A fitted model's guesses for real and hypothetical materials.

According to ML-r2SCAN+rVV10, the (11-1) surface of Mn4Ag3Tl4 [C2/m, no. 12] has a surface energy γ of 0.87 J/m².

At the ML-r2SCAN+rVV10 level, the (211) surface of Ca3AsO [Pm-3m] shows a surface energy γ of 0.57 J/m².

According to ML-r2SCAN, the (001) surface of TaHf4C4 [I4/m, no. 87] has a surface energy γ of 1.90 J/m².

According to ML-r2SCAN, the (001) surface of Pt2GdGe2 [P4/nmm, no. 129] has a surface energy γ of 1.36 J/m².

At the ML-r2SCAN level, the (140) surface of ordered Ba0.0625Sr0.0625Ca0.875 [Amm2, no. 38] shows a surface energy γ of 0.46 J/m².

According to ML-r2SCAN, the (100) surface of ReCr4As3 [I4/mcm, no. 140] has a surface energy γ of 0.99 J/m².

According to ML-r2SCAN+rVV10, the (001) surface of PdSr3As4 [Immm, no. 71] has a surface energy γ of 0.70 J/m².

At the ML-r2SCAN level, the (011) surface of ScYSi2 [Amm2, no. 38] shows a surface energy γ of 1.32 J/m².

According to ML-LDA, the (301) surface of InCu2Lu2 [P4/mbm, no. 127] has a surface energy γ of 1.57 J/m².

At the ML-r2SCAN+rVV10 level, the (110) surface of Mg7Si2Sb2 [Cmm2, no. 35] shows a surface energy γ of 0.74 J/m².

At the ML-PBEsol level, the (111) surface of NbZnGa2 [Cmmm] shows a surface energy γ of 1.46 J/m².

According to ML-r2SCAN, the (101) surface of PtMg2 [I4/mcm, no. 140] has a surface energy γ of 1.16 J/m².